Estimates for ideal, clean interfaces

Within ML-r2SCAN+rVV10, an orthorhombic PtSi(100)/trigonal Ge2As2Te5(0001) stack (remark: this method failed a lab check: work of separation) is found to have an interfacial work of separation of 0.81 J m-2. an orthorhombic YGe(010)/cubic LaNi2(110) stack was studied in ML-r2SCAN+rVV10, where its interfacial work of separation equals 2.46 J m-2. Os(0001) on LiF(001) (rock salt structure) was studied in ML-r2SCAN+rVV10 (remark: this method failed a lab check: a work of adhesion's change between two substrates), where its interfacial work of separation equals 0.51 J m-2. Within ML-r2SCAN+rVV10, a hexagonal Ho(0001)/L12 VIr3(110) stack is found to have an interfacial work of separation of 4.96 J m-2. P4/mmm CoPt(100) on R-3m TlSbTe2(11-20) was studied in ML-r2SCAN+rVV10 (remark: this method failed a lab check: work of separation), where its interfacial work of separation equals 1.91 J m-2. Within ML-r2SCAN+rVV10, the Ca(001)–Mo-terminated cubic perovskite-structured SrMoO3(001) interface (remark: this method has passed no lab check, and failed one on pairs that react) is found to have an interfacial work of separation of 1.76 J m-2. Within ML-r2SCAN+rVV10, a cubic Ni3Ge(111)/cubic PbSe(111) stack (remark: this method failed a lab check: work of separation) is found to have an interfacial work of separation of 1.05 J m-2. the Ga(010)–fluorite-structured CdF2(110) interface was studied in ML-r2SCAN+rVV10 (remark: this method failed a lab check: a work of adhesion's change between two substrates), where its interfacial work of separation equals 1.12 J m-2.